Estimated by a model fitted to DFT

surrogate r²SCAN+rVV10 gives ZnSnP₂(110) grown on Ga₂Se₃(010) an interface separation energy of 1.41 J/m^2. surrogate r²SCAN+rVV10 gives Ti₃Al(10-10) grown on SrO(100) (remark: this method failed a lab check: work of separation) an interface separation energy of 1.27 J/m^2. surrogate r²SCAN+rVV10 gives Pt3Sn(111) on Nb2O5(100) (B-type pentoxide structure) (remark: this method failed a lab check: a work of adhesion's change between two substrates) a work of interfacial separation per unit area of 0.93 J/m^2. surrogate r²SCAN+rVV10 gives hexagonal C(0001) grown on TiGe₂(111) an interface separation energy of 0.43 J/m^2. surrogate r²SCAN+rVV10 predicts that CuAl₂(110) grown on InSe(0001) (P-6m2) (remark: this method failed a lab check: work of separation) has an interface separation energy of 0.47 J/m^2. surrogate r²SCAN+rVV10 gives Hf₅Ge₃(10-10) grown on HfMo₂(100) an interface separation energy of 4.25 J/m^2. surrogate r²SCAN+rVV10 predicts that Ir₃Ge₇(100) grown on orthorhombic BaTiO₃(100) (remark: this method failed a lab check: work of separation) has an interface separation energy of 1.06 J/m^2. surrogate r²SCAN+rVV10 gives Pd₂B(010) grown on cubic GeTe(100) (remark: this method failed a lab check: work of separation) an interface separation energy of 1.46 J/m^2. surrogate r²SCAN+rVV10 predicts that P21/m HfTe3(001) on I4/mmm TaNi2(110) has an interface separation energy of 1.8 J/m^2. surrogate r²SCAN+rVV10 predicts that V₃Si(100) grown on Ni(100) has an interface separation energy of 5.34 J/m^2. surrogate r²SCAN+rVV10 gives P-3m1 Ni2In3(0001) on P312 SrGeTeO6(11-22) (remark: this method failed a lab check: work of separation) an interface separation energy of 1.56 J/m^2. surrogate r²SCAN+rVV10 predicts that Fm-3m ThGe(100) on Pm-3m FeCo(110) has an interface separation energy of 3.15 J/m^2. surrogate r²SCAN+rVV10 predicts that monoclinic MoO₂(010) grown on TiSe(10-10) has an interface separation energy of 1.68 J/m^2. surrogate r²SCAN+rVV10 gives HfO₂(001) (Pbca) grown on LiCl(100) an interface separation energy of 0.89 J/m^2. surrogate r²SCAN+rVV10 gives Ag(100) grown on Cu₂ZnSnSe₄(100) (remark: this method failed a lab check: work of separation) an interface separation energy of 1.27 J/m^2. surrogate r²SCAN+rVV10 predicts that I4/mcm TiSb2(110) on P-3m1 Er2O2Se(01-11) (remark: this method failed a lab check: work of separation) has an interface separation energy of 0.88 J/m^2. surrogate r²SCAN+rVV10 gives LaH₂(111) grown on NdMg₂(111) an interface separation energy of 1.29 J/m^2. surrogate r²SCAN+rVV10 predicts that TaAs(101) grown on KTbS₂(0001) (remark: this method failed a lab check: work of separation) has an interface separation energy of 0.35 J/m^2. surrogate r²SCAN+rVV10 gives Pd(111) grown on FeNi(001) an interface separation energy of 4.79 J/m^2. surrogate r²SCAN+rVV10 gives P63/mmc PtSb(10-10) on P-4m2 Si3Ge(210) [diamond structure (310)] (remark: this method failed a lab check: work of separation) an interface separation energy of 1.96 J/m^2. surrogate r²SCAN+rVV10 gives Au(111) grown on YH₂(110) an interface separation energy of 2.17 J/m^2. surrogate r²SCAN+rVV10 gives Sn(100) grown on NaTmS₂(10-14) (remark: this method failed a lab check: work of separation) an interface separation energy of 0.64 J/m^2. surrogate r²SCAN+rVV10 gives Mo₂C(010) grown on NaInSe₂(10-14) (remark: this method failed a lab check: work of separation) an interface separation energy of 1.81 J/m^2. surrogate r²SCAN+rVV10 gives Pnma AlO2H(100) on P212121 GeF2(011) an interface separation energy of 0.47 J/m^2. surrogate r²SCAN+rVV10 predicts that Sr₃SnO(100) grown on Au(111) has an interface separation energy of 2.06 J/m^2. surrogate r²SCAN+rVV10 gives La₄Ti₃O₁₂(0001) grown on AgInTe₂(001) an interface separation energy of 0.42 J/m^2. surrogate r²SCAN+rVV10 gives Pm-3m TbZn(110) on R-3c AlF3(11-20) (remark: this method failed a lab check: work of separation) an interface separation energy of 1.29 J/m^2. surrogate r²SCAN+rVV10 predicts that Fm-3m HoTe(100) on Pnma SrRuO3(010) has an interface separation energy of 3.39 J/m^2. surrogate r²SCAN+rVV10 gives LaFeO₃(100) grown on SrTa₂O₆(100) an interface separation energy of 2.62 J/m^2. surrogate r²SCAN+rVV10 gives P42/mnm GeO2(110) on R3m ZrCl2(0001) an interface separation energy of 0.39 J/m^2. surrogate r²SCAN+rVV10 gives Cmc21 SrBi2Ta2O9(100) on Ibam Na3AgO2(001) an interface separation energy of 0.66 J/m^2. surrogate r²SCAN+rVV10 predicts that TiGe₂(111) grown on Pt(100) has an interface separation energy of 3.87 J/m^2.